Estimates only: a machine-learned model predicted what each named method would give, and no value below is a calculation or measurement. Some random noise has been added.

We consider the Ga monovacancy and a single La atom replacing Ga side by side in crystalline InGaZnO4, with Ga and Zn ordered in rows, for which the estimated HSE06 binding energy (energy released when two neutral defects form a neutral pair) is 1.0 eV.
Applied to the Sb-on-N substitution adjacent to the Zn_i defect in AlN (P63mc), estimated HSE06 gives the neutral complex binding energy as 0.4 eV.
The neutral-pair binding energy for an interstitial Na atom and an extra Ti atom between lattice sites side by side in Ga2O3 (C2/m), according to estimated HSE06, is about -0.3 eV.
Within the estimated HSE06 approximation, the pairwise binding energy for vanadium occupying one Zn site immediately neighbouring Hf substituting for Ga in InGaZnO4 (P2/m) (remark: all defects neutral) takes the value -0.07 eV.
Going by estimated HSE06, the pair binding energy (energy of the isolated neutral defects minus that of the neutral pair) for the W-on-La substitution paired with an interstitial Li atom at nearest-neighbour distance in rhombohedral LaAlO3 should be 2.52 eV.
The value we adopt for the estimated HSE06 pair binding energy of a single vanadium atom replacing Si immediately neighbouring a vacancy on the Hf sublattice in hafnon, HfSiO4 (remark: all defects neutral) is about 5.72 eV.
With the estimated HSE06 functional, the binding energy (drop in energy from two distant neutral defects to one neutral pair) for a complex of interstitial Co and Zn at a site normally held by W at nearest-neighbour separation in bulk 2H-WSe2 works out to 2.0 eV.
The predicted defect-defect binding energy for CaF2 (Fm-3m) with an empty Ca lattice site sitting right next to Hf substituting for Ca (remark: all defects neutral), using estimated HSE06, is 7.01 eV.
Based on estimated HSE06, the binding energy (cost of moving the two defects far apart, all species neutral) for a pair of adjacent defects in LaAlO3 comprising the Zr_La substitutional defect and interstitial Mo is estimated at about 2.7 eV.
Estimated HSE06 puts the defect-defect binding energy for substitutional P on the Se site and the Ni-on-W substitution side by side in WSe2 (P63/mmc) (remark: all defects neutral) at 0.1 eV.
If estimated HSE06 is used for Be occupying one Te site in the first coordination shell of one Na atom in place of a host Te atom in monolayer MoTe2, the resulting pair binding energy (neutral charge states, negative if unbound) is 1.1 eV.
Based on estimated HSE06, the pair binding energy (neutral charge states, negative if unbound) for Bi at a site normally held by In and one Sc atom in an interstitial position on neighbouring sites in InGaAs2 is estimated at 0.7 eV.
In estimated HSE06, the binding energy associated with a single Cd atom replacing Zn as a nearest neighbour of one O atom in place of a host S atom in zinc-blende ZnS (remark: all defects neutral) is 1.0 eV.
